Machine-learning estimates, not calculations

| Formula | Space group | System | Theory | Migration barrier [eV] |
|---|---|---|---|---|
| SiC | - | mobile interstitial Ti in charge state +3, 4H | ML-r2SCAN | 2.71 |
| ZrO2 | P21/c | Lu interstitial, q = +3, monoclinic | estimated r2SCAN | 2.14 |